Surrogate-model predictions

2H-MoS2, nearest-neighbour pair of a single Mn atom replacing Mo and substitutional Al on the Mo site | estimated HSE06 (remark: shallow levels aren't counted) | 0/-1 thermodynamic level (from VBM) 0.2 eV
MgO (Fm-3m), Li replacing a Mg atom next to a C_i interstitial | ML-HSE06 | complex binding energy for total charge -2 -0.07 eV
β-Ga2O3, mobile interstitial Mo, q = +3 | estimated r2SCAN | activation energy for migration 1.38 eV
α-Al2O3 (R-3c), Sc-on-Al substitution paired with the Se_O substitutional defect at nearest-neighbour distance | ML-predicted HSE06 (remark: shallow levels aren't counted) | position of the +3/+2 level above the VBM 0.56 eV
β-Si3N4 (P63/m), P occupying one Si site as a nearest neighbour of Sr on the Si sublattice | ML-predicted HSE06 | binding energy for P_Si(-1) + Sr_Si(-2) → P_Si–Sr_Si(-3) -0.02 eV
wurtzite AlN (P63mc), Al_N-C_N pair | ML-predicted HSE06 | binding energy (positive if they attract) (Al_N(-2) + C_N(-1) → Al_N–C_N(-3)) -0.53 eV
α-quartz SiO2, 1NN complex of Zr substituting for Si with one Br atom in place of a host O atom | ML-estimated HSE06 (remark: shallow levels aren't counted) | thermodynamic +1/-1 level above the valence band 5.55 eV
HfZrO4 (Pc), Sc on the Hf site next to a Cr_i interstitial, an ordered alloy | estimated HSE06 | charge-neutral pair binding energy 3.51 eV